Machine-learning estimates for known or invented materials

[ML-DFT (r2SCAN)] (110) Ba4Al6O12S surface [I-43m, #217]: IP = 3.76 eV
[ML-r2SCAN+rVV10] lithium (110) [Im-3m]/Bi12GeO20 (110) [I23] (remark: this method failed a lab check): ideal work of separation = 2.60 J/m^2
[ML-DFT (r2SCAN)] Ti9C8As2 [P-3m1, #164]: bulk modulus B = 208 GPa
[ML-DFT (r2SCAN)] BaFe2Sn2B2TeO12 [R-3, #148]: lattice contribution to the thermal conductivity at 300 K (directional average, single isotope per element, r2SCAN + BTE) = 4.3 W/(m·K)